1. monolayer GeS on Cu(110): ML-r²SCAN+rVV10 with HSE06 band edges (remark: this method failed a lab check) φ<sub>Bn</sub> 0.91 eV
2. single-layer MoS<sub>2</sub> supported on NbSe<sub>2</sub>: ML-r²SCAN+rVV10 with HSE06 band edges (remark: this method failed a lab check) φ<sub>Bn</sub> 1.42 eV
3. single-layer SnS<sub>2</sub> supported on TaS<sub>2</sub>: ML-r²SCAN+rVV10 with HSE06 band edges (remark: this method failed a lab check) φ<sub>Bn</sub> 1.11 eV
4. monolayer WS2 on Cu(100): ML-r²SCAN+rVV10 with HSE06 band edges (remark: this method failed a lab check) φ<sub>Bn</sub> 0.64 eV
5. single-layer SnSe<sub>2</sub> supported on Cu (110): ML-r²SCAN+rVV10 with HSE06 band edges (remark: this method failed a lab check) φ<sub>Bn</sub> 0.22 eV
6. single-layer antimonene supported on TaN (100): ML-r²SCAN+rVV10 with HSE06 band edges (remark: this method failed a lab check) φ<sub>Bn</sub> 0.77 eV
7. single-layer Bi<sub>2</sub>Te<sub>3</sub> supported on Y (10-10): ML-r²SCAN+rVV10 with HSE06 band edges (remark: this method failed a lab check) φ<sub>Bn</sub> -0.54 eV
8. monolayer phosphorene on CoSi2(110): ML-r²SCAN+rVV10 with HSE06 band edges (remark: this method failed a lab check) φ<sub>Bn</sub> 0.58 eV
9. single-layer WS<sub>2</sub> supported on Cr (110): ML-r²SCAN+rVV10 with HSE06 band edges (remark: this method failed a lab check) φ<sub>Bn</sub> 0.83 eV
10. single-layer SnO supported on VN (100): ML-r²SCAN+rVV10 with HSE06 band edges (remark: this method failed a lab check) φ<sub>Bn</sub> 1.45 eV
11. single-layer MoSi<sub>2</sub>N<sub>4</sub> supported on NiSi<sub>2</sub> (111): ML-r²SCAN+rVV10 with HSE06 band edges (remark: this method failed a lab check) φ<sub>Bn</sub> 0.83 eV
12. single-layer BiOI supported on TiTe<sub>2</sub>: ML-r²SCAN+rVV10 with HSE06 band edges (remark: this method failed a lab check) φ<sub>Bn</sub> 0.18 eV
13. single-layer BiOBr supported on PtTe: ML-r²SCAN+rVV10 with HSE06 band edges (remark: this method failed a lab check) φ<sub>Bn</sub> -0.04 eV
14. single-layer phosphorene supported on Ru (0001): ML-r²SCAN+rVV10 with HSE06 band edges (remark: this method failed a lab check) φ<sub>Bn</sub> 0.51 eV
15. single-layer h-BN supported on VN (100): ML-r²SCAN+rVV10 with HSE06 band edges (remark: this method failed a lab check) φ<sub>Bn</sub> 2.41 eV
16. single-layer PtS<sub>2</sub> supported on Al (111): ML-r²SCAN+rVV10 with HSE06 band edges (remark: this method failed a lab check) φ<sub>Bn</sub> 0.97 eV
17. single-layer h-BN supported on Nb<sub>2</sub>CS<sub>2</sub>: ML-r²SCAN+rVV10 with HSE06 band edges (remark: this method failed a lab check) φ<sub>Bn</sub> 3.98 eV
18. single-layer ZrNCl supported on Fe (110): ML-r²SCAN+rVV10 with HSE06 band edges (remark: this method failed a lab check) φ<sub>Bn</sub> 0.07 eV
19. monolayer ZrNCl on RhTe2: ML-r²SCAN+rVV10 with HSE06 band edges (remark: this method failed a lab check) φ<sub>Bn</sub> 0.50 eV
20. single-layer BiOBr supported on NbC (100): ML-r²SCAN+rVV10 with HSE06 band edges (remark: this method failed a lab check) φ<sub>Bn</sub> -0.55 eV
21. single-layer Bi<sub>2</sub>Te<sub>3</sub> supported on Cd (0001): ML-r²SCAN+rVV10 with HSE06 band edges (remark: this method failed a lab check) φ<sub>Bn</sub> -0.80 eV
22. monolayer phosphorene on Y(0001): ML-r²SCAN+rVV10 with HSE06 band edges (remark: this method failed a lab check) φ<sub>Bn</sub> 0.70 eV
23. single-layer SnO supported on TiTe<sub>2</sub>: ML-r²SCAN+rVV10 with HSE06 band edges (remark: this method failed a lab check) φ<sub>Bn</sub> 2.67 eV
24. monolayer HfSe2 on CoSi2(111): ML-r²SCAN+rVV10 with HSE06 band edges (remark: this method failed a lab check) φ<sub>Bn</sub> 0.29 eV